Machine-learning estimates, not calculations

Compound	Method	Remark	Result
TiN(001) on MgWO4(010) (wolframite structure)	ML-estimated r2SCAN+rVV10	this method failed a lab check: a work of adhesion's change between two substrates	work of separation (WoS) 0.75 J/m2
413 MAX phase AlTi4N3(0001)/tetragonal Pr2O2Te(101) interface	ML-estimated r2SCAN+rVV10	this method failed a lab check: work of separation	work of interfacial separation 1.61 J/m2